Within ML-HSE06 with spin–orbit coupling, the junction between Zn0.625Cd0.375Te and MgTe, coherently strained to (001)-oriented CdTe (remark: this method failed a lab check) is found to have a hole barrier from the first layer into the second of 0.8 eV.
a film of W3La on amorphous ZrO2, interfacial oxygen 2 nm⁻² was studied in ML-r2SCAN (remark: a learned potential made the glass; this method failed a lab check), where its effective work function equals 3.5 eV.